Estimated by a model fitted to DFT

According to estimated hybrid DFT (HSE06), a vacancy of Hf next to interstitial Cu in monoclinic HfO2 [P21/c] has a pairing energy ((V_Hf–Cu_i)^{-3} formed from V_Hf^{-4} + Cu_i^{+1}, positive = bound) of 3.21 eV.
According to surrogate DFT (r2SCAN), K migration by the vacancy mechanism in AlN [P63mc] (wurtzite, on Al's site, paired with a vacancy of Al, charge -5) has a migration barrier of 2.76 eV.